Rough figures, taken from calculations and perturbed at random.

For PtSe2 on WTeS (remark: this method failed a lab check: barrier for holes), we find the approximate r2SCAN+rVV10 with HSE06 band edges hole barrier from the lower sheet into the upper to be about 0.32 eV.
Here the hole barrier from the lower sheet into the upper for the 2D heterostructure CdI$_2$/MoSSe (remark: this method failed a lab check: barrier for holes) is given by approximate r2SCAN+rVV10 with HSE06 band edges as about 1.2 eV.
The predicted hole barrier from the lower sheet into the upper for the 2D heterostructure PbI$_2$/BiITe (remark: this method failed a lab check: barrier for holes), using approximate r2SCAN+rVV10 with HSE06 band edges, is about 0.77 eV.
Q: What is the approximate r2SCAN+rVV10 with HSE06 band edges hole barrier from the lower sheet into the upper for HfSe2 on BiClTe (remark: this method failed a lab check: barrier for holes)? A: 0.43 eV.
The approximate r2SCAN+rVV10 with HSE06 band edges functional places the hole barrier from the lower sheet into the upper for LaOBr on GeI2 (remark: this method failed a lab check: barrier for holes) at about 2.17 eV.
With the approximate r2SCAN+rVV10 with HSE06 band edges functional, the hole barrier from the lower sheet into the upper for TiNBr on Bi2Te2S (remark: unreliable, as it has next to no gap; this method failed a lab check: barrier for holes) works out to 1.5 eV.
For the 2D heterostructure PtSTe/phosphorene (remark: this method failed a lab check: barrier for holes), the hole barrier from the lower sheet into the upper expected from approximate r2SCAN+rVV10 with HSE06 band edges is -0.8 eV.
When the 2D heterostructure HgI$_2$/In2Se3-oct (remark: this method failed a lab check: barrier for holes) is treated with approximate r2SCAN+rVV10 with HSE06 band edges, the hole barrier from the lower sheet into the upper is -0.41 eV.
We consider GeH on In2Se3-tet (remark: this method failed a lab check: barrier for holes), for which the approximate r2SCAN+rVV10 with HSE06 band edges hole barrier from the lower sheet into the upper is -0.29 eV.
If you need the hole barrier from the lower sheet into the upper for the 2D heterostructure LaOBr/MoSi$_2$N$_4$ (remark: this method failed a lab check: barrier for holes), approximate r2SCAN+rVV10 with HSE06 band edges gives about 2.1 eV.
The hole barrier from the lower sheet into the upper that approximate r2SCAN+rVV10 with HSE06 band edges assigns to the 2D heterostructure GaSe/HfNCl (remark: this method failed a lab check: barrier for holes) is about -1.50 eV.
